Estimated by a model fitted to DFT

With ML-predicted HSE06, we obtain for the first-neighbour pair formed by the C_i defect and one Na atom in place of a host Hf atom in baddeleyite-type HfO2 (remark: shallow levels aren't counted) a transition level for -3/-5 relative to the VBM of 4.55 eV.
With ML-estimated HSE06, we obtain for the Ti_Si substitutional defect adjacent to substitutional S on the Si site in 4H-SiC [P63mc] (remark: shallow levels aren't counted) a 0/-1 ionization level above the VBM of 2.9 eV.